Estimates, from a fitted model

For each compound: ML-estimated bandgap [electronvolts]; ML-estimated thermal conductivity [W/(m K)]; ML-estimated formation energy [eV/atom]; ML-estimated Debye temperature [K]; ML-estimated volume per atom [Å³]
BH5N2SnI3 | 2.04 1.06 -0.50 152 20.4
Cd3Ge4S10Sb4Se3 | 1.86 0.65 -0.43 207 25.1
barium strontium manganese oxide (Ba0.8Sr0.2MnO3) | 2.26 2.23 -2.6 414 12.98
YPSe4 | 1.94 1.99 -1.0 204 26.4
BiSe0.92ClO0.08 | 1.50 0.74 -0.70 150 26.6
GdFeSe3 | 0.60 1.31 -1.2 226 21.8
Zn3Fe6Si2W3O22 | 2.04 1.91 -2.1 409 11.18
Tb0.1Dy1.9O3 | 5.06 5.7 -3.9 388 15.08
Ag3OI | 1.18 0.444 -0.27 138 20.3
barium chromium telluride (BaCr2Te4) | 0.42 1.13 -0.8 187 29.0
strontium silver tin oxide (SrAg2SnO4) | 2.21 2.23 -1.6 263 15.53
S3Cu2Se | 1.15 11.9 -0.18 318 17.41
BaPH6C2SO5 | 4.90 0.98 -1.3 290 11.30
GeP2S6 | 2.78 2.84 -0.33 204 24.5
barium aluminum magnesium fluoride (Ba3Al2MgF14) | 10.22 1.95 -4.1 353 13.66
zinc gallium copper oxide (Zn2GaCuO4) | 2.15 6.7 -1.7 390 11.87
SnBaS3 | 1.69 1.02 -1.4 269 24.7
lithium tungsten oxide (Li2WO3) | 1.46 6.7 -2.2 505 8.89
KSr0.25Ba0.75PS4 | 3.90 0.98 -1.4 220 26.8
BaAl2H2O5 | 5.92 2.20 -2.7 437 11.50
zinc indium silver selenide (Zn2InAgSe4) | 1.42 1.80 -0.64 219 24.9
Fe2GeSe4 | 0.58 2.11 -0.38 217 21.4
barium manganese fluoride (BaMnF6) | 4.05 1.94 -3.2 292 13.66
SiTe4H9F2 | 2.69 1.22 -0.46 152 17.57
HgBr0.1Cl1.9 | 4.10 0.467 -0.77 115 28.0
copper cesium gallium telluride (CuCs0.42Ga0.58Te2) | 0.84 0.91 -0.48 168 30.2
lanthanum indium nickel selenide (La3InNiSe7) | 1.30 0.85 -1.6 221 25.8
gadolinium iron oxide (Gd3FeO6) | 3.29 3.56 -3.3 403 13.84
InP0.81Bi0.19 | 0.48 3.85 -0.25 243 27.2
barium aluminum iron oxide (Ba2Al2FeO6) | 3.02 2.22 -3.0 389 15.52
EuH6P3C6N6O3 | 2.99 2.98 -0.59 299 12.66
Ca2CdO6Ta | 3.98 2.50 -2.9 428 12.80